A fitted model's guesses (not calculations).

With ML-DFT-r2SCAN, we obtain for Zr4FePd7Pt8 in P-3m1 a bulk modulus under hydrostatic loading of 209 GPa.
With ML-DFT-r2SCAN, we obtain for Y<sub>4</sub>SiVS<sub>2</sub> in #10 a bulk modulus under hydrostatic loading of 78 GPa.
Calculations on Li<sub>4</sub>MgN<sub>3</sub>H<sub>3</sub> in #44 with ML-DFT-r2SCAN yield a bulk modulus under hydrostatic loading of 46 GPa.
With ML-DFT-r2SCAN, we obtain for La<sub>4</sub>AsP<sub>2</sub> in #63 a bulk modulus under hydrostatic loading of 62 GPa.
Calculations on Y4Ge4IrAu3 in Pmmm with ML-r2SCAN+rVV10 yield a bulk modulus under hydrostatic loading of 109 GPa.
With ML-DFT-r2SCAN, we obtain for Y3Bi12N2O12 in P-3m1 a bulk modulus under hydrostatic loading of 48 GPa.
With ML-r2SCAN+U, we obtain for BiCo<sub>2</sub>GaP<sub>2</sub>O<sub>10</sub> in #11 a bulk modulus under hydrostatic loading of 109 GPa.
With ML-DFT-r2SCAN, we obtain for Ba<sub>2</sub>Mg<sub>16</sub>Ga in #160 a bulk modulus under hydrostatic loading of 32 GPa.